Predictions of a model fitted to DFT for real and hypothetical materials (not simulated directly).

With ML-DFT (r2SCAN), we obtain for MgSiZn2 (I4/mmm) a permittivity at 633 nm (ε1) of -1.8.
Calculations on Sc5Rh4Si10 (F-43m, no. 216) with ML-DFT (r2SCAN) yield a reflectance (650 nm) of 49.0 %.
With ML-DFT (r2SCAN), we obtain for La9In4Ge2Pt12Se6 (P-3m1, no. 164) a reflectance (dip in reflectance) of 34.9 %.
Calculations on Na2Mn(PO4)F (P21/c, no. 14) with ML-r2SCAN+U yield a Curie Weiss temperature of -32 K.
Calculations on NiSn4Se5 (I4) with ML-r2SCAN+rVV10 yield a log moment slope with log volume of 0.64.
With ML-r2SCAN with HSE06 band edges, we obtain for P incorporated on the Se sublattice in BiIrSe (P213, no. 198) (optimal growth conditions for forming the defect) (remark: further charges may be stable) a formation energy with Fermi level at valence band top (charge -1) of 1.46 eV.
Calculations on HfZrTa5Fe6 (R-3m, no. 166) with ML-DFT (r2SCAN) yield a resistivity times mean free path along best axis of 16.0 ×10⁻¹⁶ Ω m².
Calculations on InSbSe2 (R3m, no. 160) with ML-r2SCAN+rVV10 yield a zero point energy of 16.8 meV/atom.